Calculated results with some random noise added

4H-carborundum, defect pair of a F interstitial defect and an O interstitial defect
functional: approximate hybrid DFT (HSE06)
(1+/1-) level relative to the valence band maximum: 0.91 eV

baddeleyite (zirconium(IV) oxide), Cl on the O site
functional: approximate hybrid DFT (HSE06)
(1+/0) level relative to the valence band maximum: 4.91 eV

β-gallium sesquioxide, defect pair of Cl on the O site and F on the O site
functional: approximate hybrid DFT (HSE06)
remark: the host may rearrange around Cl_O–F_O(0); at or just beyond a band edge in HSE06
(2+/0) level relative to the valence band maximum: 3.81 eV

HfSiO4 (I41/amd), P on Si's site next to Ti on Hf's site
functional: approximate hybrid DFT (HSE06)
(0/1-) level relative to the valence band maximum: 6 eV

ferroelectric orthorhombic hafnium(IV) oxide, defect pair of F on the O site and an O vacancy
functional: approximate hybrid DFT (HSE06)
(0/1-) level relative to the valence band maximum: 5.51 eV

alpha-quartz silicon(IV) oxide, defect pair of Mg on the Si site and a F interstitial defect
functional: approximate hybrid DFT (HSE06)
remark: Mg_Si–F_i(+2) can rearrange into a lower defect; the host may rearrange around Mg_Si–F_i(+2); Mg_Si–F_i(+1) can rearrange into a lower defect; the host may rearrange around Mg_Si–F_i(+1); Mg_Si–F_i can rearrange into a lower defect
(2+/1+) level relative to the valence band maximum: 0.71 eV

zinc-blende gallium monophosphide (F-43m), defect pair of S on the P site and a Ga vacancy
functional: approximate hybrid DFT (HSE06)
remark: at or just beyond a band edge in HSE06
(1+/0) level relative to the valence band maximum: 0.49 eV

wurtzite AlN (P63mc), Ca on Al's site next to Ge on Al's site
functional: approximate hybrid DFT (HSE06)
(2+/1+) level relative to the valence band maximum: -0.14 eV

ordered Hf0.5Zr0.5O2 (Pc), defect pair of N on the O site and Ta on the Hf site, an ordered alloy
functional: approximate hybrid DFT (HSE06)
remark: the host may rearrange around N_O–Ta_Hf(+6); N_O–Ta_Hf(+6) may not be converged
(6+/4+) level relative to the valence band maximum: 0.98 eV

alpha-aluminum(III) oxide (R-3c), defect pair of F on the O site and N on the O site
functional: approximate hybrid DFT (HSE06)
remark: F_O–N_O(+4) may not be converged; the host may rearrange around F_O–N_O(+4)
(4+/3+) level relative to the valence band maximum: 0.82 eV

wurtzite GaN (P63mc), Fe on Ga's site next to Li on Ga's site
functional: approximate hybrid DFT (HSE06)
(1+/0) level relative to the valence band maximum: 0.42 eV

diamond cubic elemental silicon (Fd-3m), defect pair of N on a lattice site and a C interstitial defect
functional: approximate hybrid DFT (HSE06)
(0/1-) level relative to the valence band maximum: 0.96 eV